Output of a DFT surrogate for possibly hypothetical materials

With ML-r2SCAN+rVV10 with HSE06 band edges, we obtain for monolayer MoSe<sub>2</sub> contacted by NbC(100) (remark: this method failed a lab check) an electron Schottky barrier of 0.30 eV.

With ML-r2SCAN+rVV10 with HSE06 band edges, we obtain for monolayer ZrSe<sub>2</sub> contacted by Ta<sub>2</sub>Se (remark: this method failed a lab check) an electron Schottky barrier of 0.21 eV.

Calculations on monolayer MoSi<sub>2</sub>N<sub>4</sub> contacted by Al(111) with ML-r2SCAN+rVV10 with HSE06 band edges (remark: this method failed a lab check) yield an electron Schottky barrier of 0.24 eV.

Calculations on monolayer GaSe contacted by HfSiS with ML-r2SCAN+rVV10 with HSE06 band edges (remark: this method failed a lab check) yield an electron Schottky barrier of 1.40 eV.

Calculations on monolayer WS<sub>2</sub> contacted by TiS<sub>2</sub> with ML-r2SCAN+rVV10 with HSE06 band edges (remark: this method failed a lab check) yield an electron Schottky barrier of 1.90 eV.

Calculations on monolayer BiOCl on ZrTe2 with ML-r2SCAN+rVV10 with HSE06 band edges (remark: this method failed a lab check) yield an electron Schottky barrier of 0.32 eV.

With ML-r2SCAN+rVV10 with HSE06 band edges, we obtain for monolayer SnSe contacted by ZrSiS (remark: this method failed a lab check) an electron Schottky barrier of 1.33 eV.

Calculations on monolayer Sb2Te3 on TaN(110) with ML-r2SCAN+rVV10 with HSE06 band edges (remark: this method failed a lab check) yield an electron Schottky barrier of -0.16 eV.